ML-HSE06 with spin-orbit coupling where it matters, averaged at 300 K, over all directions gives CaZnPH (P3m1, #156) an avg. m_h* at the HSE06 level of 0.45 m_0.